| Compound | Method | Remark | Φm,eff [eV] |
|---|---|---|---|
| crystalline W₃PtN₄/a-Al₂O₃ interface, interfacial oxygen 7 nm⁻² | ML-r2SCAN meta-GGA | a learned potential made the glass; this method failed a lab check | 5.9 |
| TlSc on amorphous ZrO2 | ML-r2SCAN meta-GGA | a learned potential made the glass; this method failed a lab check | 3.6 |
| Si3Co on amorphous SiO2 | ML-r2SCAN meta-GGA | a learned potential made the glass; this method failed a lab check | 4.3 |
| TiTc/a-Al₂O₃ interface | ML-r2SCAN meta-GGA | a learned potential made the glass; this method failed a lab check | 3.9 |
| Re3Mn on amorphous ZrO2 with 4.5 O/nm² between them | ML-r2SCAN meta-GGA | a learned potential made the glass; this method failed a lab check | 4.5 |
| WSi on amorphous HfO2 | ML-r2SCAN meta-GGA | a learned potential made the glass; this method failed a lab check | 4.0 |
| Al₃Ru/a-ZrO₂ interface, interfacial oxygen 7 nm⁻² | ML-r2SCAN meta-GGA | a learned potential made the glass; this method failed a lab check | 3.6 |
| largely disordered Al₃Sb/a-ZrO₂ interface, interfacial oxygen 2 nm⁻² | ML-r2SCAN meta-GGA | a learned potential made the glass; this method failed a lab check | 3.6 |
| TaV on amorphous HfO2 with 7 O/nm² between them | ML-r2SCAN meta-GGA | a learned potential made the glass; this method failed a lab check | 4.1 |
| crystalline W₃Ti/a-HfO₂ interface | ML-r2SCAN meta-GGA | a learned potential made the glass; this method failed a lab check | 3.9 |
| crystalline V₃Ta/a-HfO₂ interface, interfacial oxygen 7 nm⁻² | ML-r2SCAN meta-GGA | a learned potential made the glass; this method failed a lab check | 4.1 |
| IrSi₃/a-Al₂O₃ interface | ML-r2SCAN meta-GGA | a learned potential made the glass; this method failed a lab check | 4.1 |
| crystalline Cu₃Ta/a-HfO₂ interface, interfacial oxygen 2 nm⁻² | ML-r2SCAN meta-GGA | a learned potential made the glass; this method failed a lab check | 4.2 |
| crystalline Zr3WC4 on amorphous HfO2 | ML-r2SCAN meta-GGA | a learned potential made the glass; this method failed a lab check | 4.0 |
| Ca₃Y/a-ZrO₂ interface | ML-r2SCAN meta-GGA | a learned potential made the glass; this method failed a lab check | 3.5 |
| largely disordered CuNb/a-ZrO₂ interface | ML-r2SCAN meta-GGA | a learned potential made the glass; this method failed a lab check | 3.8 |
| Ni₃Si/a-SiO₂ interface | ML-r2SCAN meta-GGA | a learned potential made the glass; this method failed a lab check | 4.4 |
| crystalline TaAlN₂/a-HfO₂ interface, interfacial oxygen 2 nm⁻² | ML-r2SCAN meta-GGA | a learned potential made the glass; this method failed a lab check | 4.2 |
| Mo3Pb on amorphous SiO2 | ML-r2SCAN meta-GGA | a learned potential made the glass; this method failed a lab check | 4.2 |
| Co₃Hf/a-HfO₂ interface | ML-r2SCAN meta-GGA | a learned potential made the glass; this method failed a lab check | 3.9 |
| Ru₃Tl/a-SiO₂ interface | ML-r2SCAN meta-GGA | a learned potential made the glass; this method failed a lab check | 4.1 |
| OsTl/a-Al₂O₃ interface | ML-r2SCAN meta-GGA | a learned potential made the glass; this method failed a lab check | 3.9 |
| crystalline Ta₃WN₄/a-Al₂O₃ interface | ML-r2SCAN meta-GGA | a learned potential made the glass; this method failed a lab check | 5.0 |
| crystalline HfNbN₂/a-ZrO₂ interface | ML-r2SCAN meta-GGA | a learned potential made the glass; this method failed a lab check | 3.8 |
| Hf3Ga on amorphous ZrO2 | ML-r2SCAN meta-GGA | a learned potential made the glass; this method failed a lab check | 3.7 |
| W₃La/a-HfSiO₄ interface | ML-r2SCAN meta-GGA | a learned potential made the glass; this method failed a lab check | 3.7 |
| Hf₃V/a-HfO₂ interface | ML-r2SCAN meta-GGA | a learned potential made the glass; this method failed a lab check | 3.5 |
| crystalline TaScN₂/a-HfO₂ interface | ML-r2SCAN meta-GGA | a learned potential made the glass; this method failed a lab check | 3.6 |
| largely disordered Lu/a-HfO₂ interface | ML-r2SCAN meta-GGA | a learned potential made the glass; this method failed a lab check | 3.4 |
| AlCd/a-SiO₂ interface | ML-r2SCAN meta-GGA | a learned potential made the glass; this method failed a lab check | 3.9 |
| GaW/a-ZrO₂ interface | ML-r2SCAN meta-GGA | a learned potential made the glass; this method failed a lab check | 4.0 |
| Ti3Rh on amorphous ZrO2 with 2 O/nm² between them | ML-r2SCAN meta-GGA | a learned potential made the glass; this method failed a lab check | 3.7 |